VSc17Ir6O36 (space group P1) / ML-DFT (r2SCAN) / shear modulus of elasticity: 67 GPa
gallium nitride (000-1)–dititanium nitride interface / ML-r2SCAN with HSE06 band edges (remark: this method failed a lab check) / n-type Schottky barrier height: 0.76 eV
Hg0.625Zn0.375S0.1875Se0.8125/In0.875Ga0.125P on InP(110) / ML-HSE06 + spin-orbit coupling (remark: this method failed a lab check) / E_v(Hg0.625Zn0.375S0.1875Se0.8125) - E_v(In0.875Ga0.125P): 0.01 eV
iridium(001)/matlockite-structured bismuth oxychloride (001) / ML-r2SCAN+rVV10 with HSE06 band edges / n-type Schottky barrier height: 0.18 eV